ML estimates.

ML-r2SCAN with HSE06's shift predicts that a-GePSe (atomic ratio Ge:P:Se = 8:6:86) (remark: a learned potential made the glass; this method failed a lab check) has an estimated Tauc gap of 1.57 eV. ML-HSE06 hybrid DFT predicts that a-Si₂₅.₇Sr₁₆.₄O₃₈.₂N₁₉.₇ (remark: a learned potential made the glass) has an estimated gap with tail states of 4.06 eV. ML-r2SCAN meta-GGA gives the (10-1) surface of Ho2Al2Si3 (space group C2/m) a surface energy of 1.00 J m-2. ML-r2SCAN+rVV10 predicts that ordered Ba₀.₅Ca₀.₅Br₂ (space group P2/c) has an effective mass of a hole (m*h) of 2.70 m_0.